Machine-learning estimates for real and hypothetical materials

We ran ML-r2SCAN+rVV10 on Ga2Ge2O7 (C2/c) and found that its formation energy per atom is -2.0 eV per atom.
We ran ML-HSE06 + spin-orbit coupling on the Ge–Ga0.3125In0.6875P heterointerface on In0.375Ga0.625As(001) (remark: this method failed a lab check) and found that its VBM of the first layer relative to the second layer is 1.0 eV.